Surrogate-model predictions for real and hypothetical materials:

| Crystal | Symmetry | Functional | E_f [eV/atom] |
|---|---|---|---|
| tetragonal Cs3HgZn2GaSiTe8 | P-4, tetragonal | ML-hybrid DFT (HSE06) | -0.69 |